Rough figures, taken from calculations and perturbed at random.

Using approximate r²SCAN with HSE06 band edges, we find that the p-type SBH for the InAlAs2(110)/Tl interface (remark: this method failed a lab check: a barrier's change between two contacts on one III–V crystal; this method failed a lab check: a barrier's change between two nitrides or other such compounds on Si or Ge) is about 0.41 eV.
Next is amorphous Sr0.8Si0.2O1.2 on a 4H-SiC substrate (remark: a learned potential made the glass), where approximate r²SCAN with hybrid band edges puts the VBO (semiconductor relative to the insulator) at about 2.23 eV.
Applied to R-3m Pt3Te4(0001) on Pnma YAlO3(110) (remark: this method failed a lab check: a barrier's change between two metals on one substrate), approximate r²SCAN+rVV10 with HSE06 band edges gives the p-type SBH as about 3.83 eV.
According to approximate r²SCAN with HSE06 band edges, the p-type SBH for Rh on GaN(0001) (remark: this method failed its lab check) equals 1.44 eV.
As for Ag2BaSnS4(001) [I222] contacted by TaN(100) [Fm-3m] (remark: this method failed a lab check: a barrier's change between two metals on one substrate), the p-type SBH with approximate r²SCAN+rVV10 with HSE06 band edges comes out at 0.77 eV.
For V2Ga5 on Ga2AsP(001) (remark: this method failed its lab check), approximate r²SCAN with HSE06 band edges gives the p-type SBH as 0.7 eV.
In the approximate r²SCAN+rVV10 with HSE06 band edges description of ScPdSb(100) [F-43m] contacted by NiSb2(101) [Pnnm] (remark: this method failed a lab check: a barrier's change between two metals on one substrate), the p-type SBH is -0.3 eV.
Based on approximate r²SCAN with HSE06 band edges, the p-type SBH for ScRh3 on Ge(111) (remark: this method failed its lab check) is estimated at about 0.20 eV.
What does approximate r²SCAN+rVV10 with HSE06 band edges give for the p-type SBH of Fm-3m CoSi2(110) on P21/c ZnAs2(100) (remark: this method failed a lab check: a barrier's change between two metals on one substrate)? about 0.69 eV.
For TiS3 monolayer in contact with Cr(100) (remark: the sheet didn't stay whole; this method failed a lab check: a barrier's change between two contacts, against spectra), the p-type SBH at the approximate r²SCAN+rVV10 with HSE06 band edges level of theory is about 1.0 eV.
This section concerns CdZnTe2(100) [P-4m2] [zincblende (110)] contacted by SrSn(111) [Cmcm] (remark: this method failed a lab check: a barrier's change between two metals on one substrate), whose p-type SBH in approximate r²SCAN+rVV10 with HSE06 band edges is about 0.24 eV.
Modelling PbTa on amorphous HfO2 (remark: a learned potential made the glass; doubtful) with approximate r²SCAN with HSE06 band edges, one finds that the p-type SBH is 3.7 eV.
In this work, the p-type SBH for the InGaP2(001)/Rh2Sn interface (remark: this method failed its lab check) at the approximate r²SCAN with HSE06 band edges level is about 0.30 eV.
The predicted p-type SBH for the GaN(0001)/WC interface (remark: this method failed its lab check), using approximate r²SCAN with HSE06 band edges, is 2.17 eV.
